# Learned estimates of DFT results for possibly hypothetical materials (not calculations)

BaAgP (0001) with an AuZn (111) overlayer was studied in ML-r2SCAN+rVV10 (remark: this method failed a lab check), where its work of interfacial separation equals 1.36 J/m².
Ti$_{4}$NbAl in P3m1, trigonal was studied in ML-PBEsol, where its G-modulus equals 50 GPa.
a Ti$_{3}$Au/6H-SiC (000$\bar{1}$) Schottky contact was studied in ML-r2SCAN with HSE06 band edges (remark: this method failed a lab check), where its Φ$_{Bn}$ equals 0.80 eV.
the crystalline AlNb/Al$_{2}$O$_{3}$ interface, interfacial oxygen 2 nm⁻² was studied in ML-r2SCAN (remark: a learned potential made the glass), where its work of separation W$_{sep}$ without relaxation equals 2.23 J/m².